Surrogate-model predictions

Q: What does estimated HSE06 give for the P_Hf-O_i pair in monoclinic HfO2 (space group P21/c) (remark: shallow levels aren't counted)?
A: The location of ε(+2/+1) above the valence band edge is 0.9 eV.